Task: estimate the ML-r2SCAN+rVV10 result for triclinic Au$_{4}$H$_{10}$Cl$_{4}$S$_{2}$Se in P$\bar{1}$.
Answer: E$_{form}$ -0.3 eV/atom

Task: estimate the ML-r2SCAN+rVV10 result for monoclinic rhodium tantalum sulfide RhTaS$_{4}$ in C2/c.
Answer: E$_{form}$ -0.8 eV/atom